Formula & Space group & Method & Total IR intensity [km/mol] \\
\hline
BaAlBO4 & Cm, No. 8 & ML-r²SCAN & 5457 \\
NH4SrPO4 & Pna2_1, No. 33 & ML-r²SCAN & 8815 \\